README: all listed values are machine-learned estimates of what the stated method would give and should not be cited as calculations or measurements. Some random noise has been added.

We consider an extra ruthenium atom between lattice sites in the interfacial region of ErSi/Ge(110) (remark: an idealized interface), for which the surrogate r²SCAN interface segregation energy is -2.96 eV.
We consider Ce(111) on PtCoO₂(11-20) with zirconium impurities at 9.2e14 cm⁻² between them (remark: not checked against measurements), for which the surrogate r²SCAN relaxed work of separation (cost per unit area of detaching the film, with the impurity on the more favourable face) is about 1.69 J m⁻².
In the surrogate r²SCAN+rVV10 description of a layer of Na(110) on a substrate of TaB(111) with hydrogen at 1.40 monolayer coverage sandwiched between them (remark: this method has passed no lab check, and failed one on pairs that react), the separation energy per unit area (after relaxation, impurity kept on the side that minimizes the energy) is 1.4 J m⁻².
Note on an interface holding 13.7 atoms/nm² of nitrogen between Ag(111) and N-ended Ta₂N(-12-11) (remark: this method has passed no lab check, and failed one on pairs that react): relaxed work of separation (impurity left on the energetically preferred surface) with surrogate r²SCAN+rVV10 is 0.85 J m⁻².
With the surrogate HSE06 functional, the binding energy (positive if they attract) (between neutral defects) for Sc at an interstitial site next to substitutional Pd on the Si site in zinc-blende Si0.5Ge0.5 (F-43m, ordered mixed crystal) works out to 2.2 eV.
Our surrogate r²SCAN estimate of the relaxed adhesion energy (work per area to split the interface, minimized over which surface keeps the impurity) for Ni(111) on baddeleyite-type HfO₂(001) with 7.6e14 atoms/cm² of silicon between them (remark: not checked against measurements) is 1.3 J m⁻².
In the surrogate r²SCAN+rVV10 description of Ag(001) in contact with V-ended SrVO₃(001) across an interface containing chlorine at 0.44 monolayer coverage (remark: this method has passed no lab check, and failed one on pairs that react), the work of adhesion (energy per area to part the interface into relaxed surfaces, leaving the impurity where the energy is lower) is about 0.9 J m⁻².
For the V<sub>Ga</sub>–Au<sub>i</sub> complex in zinc blende gallium arsenide (F-43m), the complex binding energy for neutral pair from neutral constituents (positive means attraction) at the surrogate HSE06 level of theory is about 3.30 eV.
Surrogate r²SCAN | an interface holding 0.50 ML of hydrogen between Pd(111) and MoC(10-10) (remark: not checked against measurements) | relaxed separation energy per unit area | 2.08 J m⁻²
Evaluating the incremental binding energy (separate cluster and interstitial minus the combined complex, all neutral) for hafnium at an interstitial site added to the dopant-decorated vacancy Al3V in Si-I with surrogate HSE06 gives about 1.68 eV.
We consider the Al₃Sc(111)/Zr-ended ZrB₂(0001) interface with 2.7e14 carbon atoms per square centimetre (remark: this method has passed no lab check, and failed one on pairs that react), for which the surrogate r²SCAN+rVV10 relaxed film-substrate work of separation is 3.8 J m⁻².
